Neural-network predictions for real and hypothetical materials (not calculations).

* Ba2CrB2O8(110) surface (space group Pbcn, orthorhombic): ML-DFT-r2SCAN surface formation energy 0.4 J/m²
* CsSc20P4Os3C9(110) surface (space group P1, triclinic): ML-DFT-r2SCAN surface formation energy 1.1 J/m²
* copper uranate (CuUO4) (space group P-1, triclinic), (001)-oriented surface: ML-DFT-r2SCAN surface formation energy 0.6 J/m²
* germanium (Ge) (space group I4_1/amd, tetragonal), (101)-oriented surface: ML-DFT-r2SCAN surface formation energy 0.8 J/m²